amorphous Nb78Si22 / ML-r2SCAN (remark: a learned potential made the glass; the modulus is about 15% above a fully relaxed glass's) / Young's modulus: 153 GPa
amorphous 41Ga$_2$O$_3$·50.7SiO$_2$·8.2Ta$_2$O$_5$ / ML-r2SCAN+rVV10 (remark: a learned potential made the glass) / Young's modulus: 78 GPa